# Approximate values from a learned model (not first-principles results)

ML-r²SCAN run on YCaKCl₆ (P-31c, no. 163) finished: r2SCAN band gap before spin-orbit correction = 5.83 eV
ML-r²SCAN run on B22H26N4S4 (P-1) finished: r2SCAN band gap before spin-orbit correction = 3.35 eV
ML-r²SCAN run on Ba₁₃H₁₅NO₄ (P-1, no. 2) finished: r2SCAN band gap before spin-orbit correction = 2.17 eV
ML-r²SCAN run on BeMgSe₂ (Pmn2₁, no. 31) finished: r2SCAN band gap before spin-orbit correction = 3.26 eV